Estimated by a model fitted to DFT

1. m-zirconium(IV) oxide, S atom occupying an O lattice site paired with interstitial H: estimated HSE (remark: shallow levels aren't counted) ε(5+/3+) − Ev 1.24 eV
2. θ-Al2O3 (C2/m), B on Al's site next to Hf on Al's site: ML-predicted HSE (remark: shallow levels aren't counted) ε(2+/+) − Ev 0.14 eV
3. alpha-quartz SiO2 (P3221), Al on Si's site next to Br on O's site: ML-predicted HSE (remark: shallow levels aren't counted) ε(+/0) − Ev 0.63 eV
4. beta-gallium sesquioxide, Mn atom occupying a Ga lattice site paired with a Sn atom occupying a Ga lattice site: ML-predicted HSE (remark: shallow levels aren't counted) ε(2+/+) − Ev 1.35 eV
5. elemental silicon, substitutional Sc atom paired with a substitutional Te atom: ML-estimated HSE (remark: shallow levels aren't counted) ε(+/0) − Ev 1.06 eV
6. monoclinic hafnium(IV) oxide, Lu atom occupying a Hf lattice site paired with interstitial C: ML-HSE (remark: shallow levels aren't counted) ε(-/2-) − Ev 3.86 eV
7. 4H-carborundum, P atom occupying a C lattice site paired with a missing Si atom: ML-HSE (remark: shallow levels aren't counted) ε(2-/3-) − Ev 2.78 eV